Machine-learning estimates, not calculations

4H-silicon carbide, K$_\text{i}$–Al$_\text{Si}$ center
functional: estimated HSE06
complex binding energy for (Al$_\text{Si}$–K$_\text{i}$)[0] from Al$_\text{Si}$[-1] + K$_\text{i}$[+1] (positive means attraction): 0.66 eV

ceria (CeO$_2$) (Fm$\bar{3}$m), Na$_\text{i}$–Cd$_\text{Ce}$ center
functional: ML-predicted HSE06
remark: shallow levels aren't counted
acceptor ionization energy (-1/0): 0.88 eV

monoclinic zirconia (P2$_1$/c), Si$_\text{O}$–Mg$_\text{Zr}$ center
functional: ML-predicted HSE06
complex binding energy for (Mg$_\text{Zr}$–Si$_\text{O}$)[-3] from Mg$_\text{Zr}$[-2] + Si$_\text{O}$[-1] (positive means attraction): 0.06 eV

alpha-alumina, Ta$_\text{Al}$–Be$_\text{Al}$ center
functional: surrogate HSE06
remark: shallow levels aren't counted
trap depth E$_c$ − E$_t$ (-3/-2): 0.28 eV

diamond cubic Si (Fd-3m), interstitial Fe next to interstitial Li
functional: estimated HSE06
complex binding energy for neutral defects (positive means attraction): 0.17 eV

polar orthorhombic hafnium oxide, interstitial Te diffusion, q = 0
functional: ML-estimated r2SCAN
migration barrier: 1.06 eV

Ga2O3 (C2/m), W migration by the interstitial mechanism, β-phase, charge +4
functional: ML-estimated HSE06
migration barrier: 1.43 eV

wurtzite beryllium oxide (P6$_3$mc), C$_\text{Be}$–B$_\text{Be}$ center
functional: ML-HSE06
remark: shallow levels aren't counted
trap level E$_t$ − E$_v$ (+1/+3): 4.21 eV

C (Fd-3m), Cu on C's site next to O on C's site
functional: estimated HSE06
complex binding energy for neutral defects (positive means attraction): 5.22 eV

alpha-quartz SiO2 (P3221), As on Si's site next to interstitial C
functional: estimated HSE06
complex binding energy for (As$_\text{Si}$–C$_\text{i}$)[+3] from As$_\text{Si}$[+1] + C$_\text{i}$[+2] (positive means attraction): -2.06 eV

germanium (Ge), pair made of a substitutional vanadium impurity and a substitutional P impurity
functional: estimated HSE06
complex binding energy for p-type limit, E$_F$ = E$_v$ (positive means attraction): -0.09 eV

zinc oxide (ZnO), Ti$_\text{Zn}$–Mn$_\text{Zn}$ center
functional: surrogate HSE06
complex binding energy for (Mn$_\text{Zn}$–Ti$_\text{Zn}$)[+2] from Mn$_\text{Zn}$[0] + Ti$_\text{Zn}$[+2] (positive means attraction): 0.19 eV

zincblende SiGe, O$_\text{i}$–S$_\text{Si}$ center, chemically ordered alloy
functional: estimated HSE06
complex binding energy for (S$_\text{Si}$–O$_\text{i}$)[+2] from S$_\text{Si}$[+2] + O$_\text{i}$[0] (positive means attraction): 0.27 eV

hexagonal lanthanum oxide, N$_\text{i}$–Li$_\text{La}$ center
functional: ML-HSE06
complex binding energy for (Li$_\text{La}$–N$_\text{i}$)[0] from Li$_\text{La}$[-2] + N$_\text{i}$[+2] (positive means attraction): 1.65 eV

zinc telluride (ZnTe), interstitial Hf diffusion, q = +3
functional: estimated r2SCAN
migration barrier: 1.46 eV

CuAu-I ordered InGaAs$_2$ (P$\bar{4}$m2), H$_\text{i}$–Sb$_\text{Ga}$ center, chemically ordered alloy
functional: ML-estimated HSE06
complex binding energy for neutral defects (positive means attraction): -0.03 eV

gallium arsenide (GaAs), pair made of vanadium at an interstitial site and S on the As site
functional: surrogate HSE06
complex binding energy for n-type limit, E$_F$ = E$_c$ (positive means attraction): 0.45 eV

magnesium oxide (MgO), Y$_\text{Mg}$–F$_\text{O}$ center
functional: ML-HSE06
complex binding energy for (F$_\text{O}$–Y$_\text{Mg}$)[+1] from F$_\text{O}$[+1] + Y$_\text{Mg}$[0] (positive means attraction): 0.19 eV

zinc selenide (ZnSe), V$_\text{Zn}$–Zr$_\text{Zn}$ center
functional: estimated HSE06
remark: shallow levels aren't counted
trap level E$_t$ − E$_v$ (0/+1): 0.11 eV

rhombohedral lanthanum aluminate (R$\bar{3}$c), P$_\text{O}$–Be$_\text{Al}$ center
functional: ML-HSE06
complex binding energy for p-type limit, E$_F$ = E$_v$ (positive means attraction): 1.52 eV

2H-molybdenum disulfide (P6$_3$/mmc), Mo$_\text{i}$–Be$_\text{Mo}$ center
functional: ML-predicted HSE06
complex binding energy for (Be$_\text{Mo}$–Mo$_\text{i}$)[0] from Be$_\text{Mo}$[-2] + Mo$_\text{i}$[+2] (positive means attraction): 2.78 eV

ordered ferroelectric HZO, interstitial Ca diffusion, q = +2
functional: ML-predicted HSE06
migration barrier: 2.12 eV

gallium nitride (GaN), V$_\text{Ga}$–Mg$_\text{Ga}$ center
functional: ML-HSE06
remark: shallow levels aren't counted
trap level E$_t$ − E$_v$ (0/+1): 0.59 eV

zincblende boron arsenide, V$_\text{B}$-mediated Be$_\text{B}$ diffusion, q = +2
functional: ML-predicted HSE06
migration barrier: 3.2 eV

argutite (germanium dioxide), Cr$_\text{i}$–P$_\text{Ge}$ center
functional: surrogate HSE06
remark: shallow levels aren't counted
trap level E$_t$ − E$_v$ (+2/+3): 2.11 eV

romarchite (tin monoxide), Ta$_\text{Sn}$–Be$_\text{Sn}$ center
functional: estimated HSE06
complex binding energy for (Be$_\text{Sn}$–Ta$_\text{Sn}$)[-1] from Be$_\text{Sn}$[-2] + Ta$_\text{Sn}$[+1] (positive means attraction): 0.62 eV

gallium phosphide (GaP), Sn$_\text{Ga}$–In$_\text{Ga}$ center
functional: ML-estimated HSE06
complex binding energy for neutral defects (positive means attraction): 0 eV

c-indium oxide, Si$_\text{In}$–As$_\text{O}$ center
functional: ML-HSE06
complex binding energy for (As$_\text{O}$–Si$_\text{In}$)[+6] from As$_\text{O}$[+5] + Si$_\text{In}$[+1] (positive means attraction): 0.21 eV

aluminum nitride (AlN), Fe$_\text{i}$–Ga$_\text{Al}$ center
functional: ML-HSE06
complex binding energy for (Ga$_\text{Al}$–Fe$_\text{i}$)[+1] from Ga$_\text{Al}$[0] + Fe$_\text{i}$[+1] (positive means attraction): 0.05 eV

rutile tin dioxide (P4$_2$/mnm), Sr$_\text{Sn}$–C$_\text{O}$ center
functional: ML-predicted HSE06
remark: shallow levels aren't counted
trap level E$_t$ − E$_v$ (0/+2): 2.42 eV

rutile (titanium dioxide), F$_\text{i}$–C$_\text{Ti}$ center
functional: surrogate HSE06
complex binding energy for E$_F$ = E$_v$ + E$_g$/2 (positive means attraction): 0.56 eV

CaF2 (Fm-3m), Si migration by the interstitial mechanism, fluorite-type, charge +4
functional: ML-HSE06
migration barrier: 2.34 eV